compound & functional & remark & gravimetric density [g cm⁻³] \\
\hline
a-Hf-Y-Al-O (cation ratio Hf:Y:Al = 63:24:13) & ML-r2SCAN+rVV10 & a learned potential made the glass & 7.85 \\